Machine-learning estimates, not calculations

Crystal & Method & Remark & Work of separation [J/m²] \\
\hline
I4/mmm Pt2Si(101) on R-3m PtTe(0001) & ML-predicted r2SCAN+rVV10 & - & 1.9 \\
orthorhombic Ni$_3$B(010)/cubic LaNi$_2$(111) interface & ML-predicted r2SCAN+rVV10 & - & 3.7 \\
cubic PbTiO$_3$(110)/hexagonal LiO(0001) interface & ML-predicted r2SCAN+rVV10 & - & 1 \\
R-3c Zr3O(0001) on P-3m1 MgO2H2(0001) & ML-predicted r2SCAN+rVV10 & this method failed a lab check: work of separation & 0.7 \\
orthorhombic ScGe$_2$(001)/tetragonal ZnF$_2$(100) interface & ML-predicted r2SCAN+rVV10 & this method failed a lab check: work of separation & 1.4 \\
CuZn(110) in contact with BeAl$_2$O$_4$(100) & ML-predicted r2SCAN+rVV10 & this method failed a lab check: a work of adhesion's change between two substrates & 1.3 \\
Ni(111) in contact with MoSi$_2$(110) & ML-predicted r2SCAN+rVV10 & this method has passed no lab check, and failed one on pairs that react & 4.4 \\
fcc Rh(111)/vacancy-ordered double perovskite Cs$_2$ZrCl$_6$(111) interface & ML-predicted r2SCAN+rVV10 & this method failed a lab check: work of separation & 0.5 \\